Surrogate-model predictions for possibly hypothetical materials.

formula, space group, system, functional, electron work function [eV]
Si₂TiV₅(001) surface, "P4̄m2, No. 115", -, ML-DFT (r2SCAN), 3.86
Y3Hf2As4P6Os10, P1, (001) surface, ML-DFT (r2SCAN), 4.04